Rough figures, taken from calculations and perturbed at random

Task: estimate the approximate r2SCAN result for N in interstitial configuration carrying total charge -3 in Y2O3 in Ia-3 (bixbyite) (remark: In r2SCAN a form with the displaced host atom further from the guest, or the host further rearranged, lies up to 0.3 eV below the lowest compact form).
Answer: diffusion barrier (in all three dimensions) 2.36 eV

Q: What does approximate r2SCAN give for Sb on interstitial sites [-1] in SnO in P4/nmm (tetragonal)?
A: The migration barrier (within the (0 0 1) plane) is 0.69 eV.